{"compound": "CuPd(110) on K-ended KMgF3(001) (cubic perovskite structure)", "method": "ML-r2SCAN+rVV10 with HSE06 band edges", "Ec − EF at the interface [eV]": 5.57}
{"compound": "GaW3N5", "space_group": "Pmn21", "method": "ML-DFT (r2SCAN)", "formation energy per atom [eV atom⁻¹]": -0.49}
{"compound": "Sr2HfSn2Ir2Se6", "space_group": "#2", "method": "ML-DFT (r2SCAN)", "me* [m_e]": 0.53}
{"compound": "β-(Al0.75In0.25)2O3–β-Al1.25In0.25Ga0.5O3 heterointerface, coherently strained to (010)-oriented β-Ga2O3", "method": "an ML model of a dielectric-dependent hybrid + SOC", "remark": "this method failed a lab check", "conduction band offset of β-Al1.25In0.25Ga0.5O3 with respect to β-Al1.5In0.5O3 [eV]": -0.06}
{"compound": "In0.5625Al0.4375As0.25P0.75/MgS0.6875Se0.3125 on Si(001)", "method": "ML-HSE06 + SOC", "remark": "this method failed a lab check", "valence band offset of In0.5625Al0.4375As0.25P0.75 with respect to MgS0.6875Se0.3125 [eV]": 1.74}
{"compound": "KBaLaF6 (100)", "space_group": "#4", "method": "ML-DFT (r2SCAN)", "specific surface energy [J m-2]": 0.44}
{"compound": "Ta3Cr electrode on HfO2", "method": "ML-DFT (r2SCAN)", "remark": "a learned potential made the glass; this method failed a lab check", "gate electrode EWF [eV]": 3.75}
{"compound": "Y4Ga3Sn", "space_group": "Imm2", "method": "ML-DFT (r2SCAN)", "Drude plasma frequency [eV]": 2.73}
{"compound": "Sr4Ca2CuNi4O15", "space_group": "#5", "method": "ML-DFT (r2SCAN)", "shear modulus G [GPa]": 52}
{"compound": "Y3IO8", "space_group": "#14", "method": "ML-DFT (r2SCAN)", "me* [m_e]": 0.89}
{"compound": "Cr3Ga/Si(110) interface, with Sc segregation", "method": "ML-r2SCAN with HSE06 band edges", "remark": "this method failed a lab check", "Ec − EF at the interface [eV]": 0.29}
{"compound": "elemental silicon (Si)", "space_group": "#227", "system": "substitutional iron dopant (Fe_Si)", "method": "ML-DFT (r2SCAN)", "remark": "further charges may be stable", "trap level Et − Ev (0/1+) [eV]": 0.22}
{"compound": "La0.47Si0.39Al0.14O1.5N0.13 glass", "method": "ML-hybrid DFT (HSE06)", "remark": "a learned potential made the glass", "predicted energy gap including band tails [eV]": 4.91}
{"compound": "Na2Ti12O25", "space_group": "P1", "method": "ML-hybrid DFT (HSE06)", "predicted energy band gap [eV]": 4.37}
{"compound": "CeCuMgS3", "space_group": "#11", "method": "ML-DFT (r2SCAN)", "electronic contribution to the dielectric constant from r2SCAN": 7.28}
{"compound": "Hf4Ta4Ga3Si12As", "space_group": "#124", "method": "ML-DFT (r2SCAN)", "Drude plasma frequency [eV]": 3.10}